Machine-learning estimates, not calculations

formula & space group & case & method & remark & result \\
\hline
m-HfO2 & - & Se on O's site next to Sn on Hf's site & ML-predicted HSE06 & - & fixed-charge binding energy for Se_O(0) + Sn_Hf(0) → Se_O–Sn_Hf(0) 0.61 eV \\
4H-SiC & - & 1NN complex of In on the C sublattice with a single B atom replacing C & estimated HSE06 & - & energy released by the reaction B_C(-1) + In_C(+1) → B_C–In_C(0) 1.23 eV \\
wurtzite AlN & P63mc & Ba at a site normally held by Al in the first coordination shell of Ga substituting for Al & ML-predicted HSE06 & shallow levels aren't counted & E(0/-1) − E_VBM 1.63 eV \\
bixbyite In2O3 & - & Be at an In site paired with Zr on the In site & ML-estimated HSE06 & shallow levels aren't counted & energy of the +2/+1 transition below the conduction band bottom 2.01 eV \\
beta-Ga2O3 & C2/m & V_Ga-O_i pair & ML-estimated HSE06 & - & binding energy for E_F pinned at mid-gap 1.92 eV \\
HfZrO4 & Pc & vacancy on the zirconium site beside nitrogen on the oxygen site, an ordered alloy & ML-HSE06 & shallow levels aren't counted & transition level above valence band (0/-1) 2.52 eV \\
rutile TiO2 & - & interstitial H atom and the N interstitial side by side & ML-estimated HSE06 & - & binding energy (attraction positive) for H_i(+1) + N_i(+1) → H_i–N_i(+2) 0.32 eV \\
α-quartz SiO2 & - & vacancy of Si next to interstitial Na & ML-estimated HSE06 & - & binding energy of the pair in charge state -3 5.39 eV \\
beta-Si3N4 & - & nearest-neighbor pair of a Fe_Si substitution and Ca substituting for Si & ML-HSE06 & shallow levels aren't counted & location of ε(0/-1) above the valence band edge 1.21 eV \\
wurtzite GaN & P63mc & nearest-neighbour pair of Hf substituting for Ga and Ge on the Ga sublattice & ML-predicted HSE06 & - & binding energy (Fermi level at the conduction band's bottom) -0.43 eV \\
zinc-blende BAs & - & F_As-Sc_B complex & surrogate HSE06 & shallow levels aren't counted & E(+1/0) − E_VBM 0.69 eV \\
theta-Al2O3 & C2/m & first-neighbour pair formed by Sc substituting for Al and C at a site normally held by O & estimated HSE06 & shallow levels aren't counted & ε(+3/+2) − E_V 1.7 eV \\
bixbyite Sc2O3 & - & +1 state of the I interstitial & estimated r2SCAN & - & migration barrier 1.52 eV \\
rhombohedral LaAlO3 & - & As_Al-In_Al complex & ML-predicted HSE06 & shallow levels aren't counted & ε(0/-2) referenced to the valence band edge 4.75 eV \\
tetragonal SrTiO3 & - & N on interstitial sites in charge state +5 & ML-HSE06 & - & migration barrier 1.47 eV \\
wurtzite ZnO & - & Ti on the Zn site beside Sn substituting for Zn & surrogate HSE06 & shallow levels aren't counted & E(+2/+1) − E_VBM 2.42 eV \\